Surrogate-model predictions for real and hypothetical materials (not first-principles results)

* BaNi12B6 (space group R-3m, #166): ML-r²SCAN imaginary part of the interband dielectric function at 1.5 eV 24.7
* Zr2Ti4N3S3 (space group C2/c): ML-r²SCAN imaginary part of the interband dielectric function at 1.5 eV 23.9
* Ba2Ru2ZnSb4 (space group Fm-3m, #225): ML-r²SCAN imaginary part of the interband dielectric function at 1.5 eV 15.2
* Mg6In9Au8O4 (space group R3m, #160): ML-r²SCAN imaginary part of the interband dielectric function at 1.5 eV 17.6
* NdNiAsO (space group P4/nmm, #129): ML-r²SCAN imaginary part of the interband dielectric function at 1.5 eV 2.71
* Y5SbTe4 (space group I4/mmm): ML-r²SCAN+rVV10 imaginary part of the interband dielectric function at 1.5 eV 3.16
* Hf3Ti5N2 (space group Ibam, #72): ML-r²SCAN imaginary part of the interband dielectric function at 1.5 eV 25.0
* La6Al3NiGe12Pd2 (space group F-43m): ML-r²SCAN imaginary part of the interband dielectric function at 1.5 eV 24.3
* Y3Mn7Si2 (space group Cmmm, #65): ML-r²SCAN imaginary part of the interband dielectric function at 1.5 eV 24.3
* Ni3Ga3Al (space group R3m, #160): ML-r²SCAN imaginary part of the interband dielectric function at 1.5 eV 10.5
* Sm2NiPt (space group Amm2, #38): ML-r²SCAN imaginary part of the interband dielectric function at 1.5 eV 22.6
* YIn2Sn3 (space group P6/mmm, #191): ML-r²SCAN imaginary part of the interband dielectric function at 1.5 eV 39.0
* CaZnNi4Sn (space group Pmm2): ML-r²SCAN imaginary part of the interband dielectric function at 1.5 eV 23.6
* BaCa2Zn4 (space group Immm, #71): ML-r²SCAN imaginary part of the interband dielectric function at 1.5 eV 16.2
* Ce5W4Cu (space group P21/c, #14): ML-r²SCAN imaginary part of the interband dielectric function at 1.5 eV 35.9
* DyMgCu4In2 (space group P4/mmm, #123): ML-r²SCAN imaginary part of the interband dielectric function at 1.5 eV 30.3
* Ca9Ga2Bi (space group P4/mmm): ML-r²SCAN imaginary part of the interband dielectric function at 1.5 eV 23.7
* MgNiIrSi3 (space group I4/mmm, #139): ML-r²SCAN imaginary part of the interband dielectric function at 1.5 eV 20.3
* MgScAu4Ga2 (space group R-3m, #166): ML-r²SCAN imaginary part of the interband dielectric function at 1.5 eV 24.7
* BaZn2Al (space group Pnma): ML-r²SCAN imaginary part of the interband dielectric function at 1.5 eV 22.3
* Fe4Ni29Sb4 (space group Pmmm, #47): ML-r²SCAN imaginary part of the interband dielectric function at 1.5 eV 38.2
* Y8ThMg10Sn (space group P42/mnm, #136): ML-r²SCAN imaginary part of the interband dielectric function at 1.5 eV 25.6
* AlIr6Pb4 (space group P-6m2, #187): ML-r²SCAN imaginary part of the interband dielectric function at 1.5 eV 29.9
* LaGe3In2 (space group P6322, #182): ML-r²SCAN imaginary part of the interband dielectric function at 1.5 eV 37.3